ML-r²SCAN predicts that Pt1 Sc2 Ta4 (10-11) (space group P6_222, No. 180) has a surface energy of 2.23 J m-2.

ML-HSE predicts that Tl2ThTe3 (space group Pnma) has an electronic part of the relative permittivity (εel) of 9.6.

ML-r²SCAN gives C and N on each other's sites in C6H12CuN4OS2 (space group Cc) (charge: 0) a site-exchange energy for two neighboring atoms of 0.33 eV.

ML-r²SCAN predicts that Nb1 Ni2 Sn1 (space group P4/mmm, No. 123) has a ΔHf of -0.15 eV atom⁻¹.

ML-r²SCAN predicts that Cs3 F7 Hf1 (space group Cm, No. 8) has an elastic shear modulus of 9.2 GPa.

ML-r²SCAN+rVV10 with HSE06 band edges gives the B-type pentoxide-type Ta2O5(110)–Co(0001) interface a barrier height ΦBn of 1.75 eV.

ML-r²SCAN+rVV10 with HSE06 band edges predicts that single-layer GeS/As(01-12) (remark: this method failed a lab check) has a barrier height ΦBn of 1.30 eV.

ML-r²SCAN+rVV10 predicts that the neutral point defect V_Al in Al14 As3 P11 (space group P3, No. 143) (Al-rich chemical potentials) has a formation energy of 4.95 eV.

ML-HSE06 + SOC predicts that the Ga0.1875Al0.8125As/MgSe0.5S0.5 heterojunction, pseudomorphic on GaAs(001) (remark: this method failed a lab check) has a valence band discontinuity ΔEv (positive if higher in Al0.8125Ga0.1875As) of 1.79 eV.

ML-r²SCAN+U gives Mo2 O12 Rh1 Sc3 Sn1 (space group P4_2nm, No. 102) (remark: without LO-TO splitting) a highest Γ-point phonon frequency of 759 1/cm.

ML-r²SCAN+rVV10 predicts that (HfO2)0.587(Al2O3)0.198(SiO2)0.216 glass (remark: a learned potential made the glass) has an energy of formation ΔEf of -3.42 eV atom⁻¹.

ML-r²SCAN+rVV10 gives BaSrTi2O6(100) [perovskite (110)] on BaZnOS(110), coincidence cell 2 (remark: this method failed a lab check) a work of interfacial separation of 1.33 J m-2.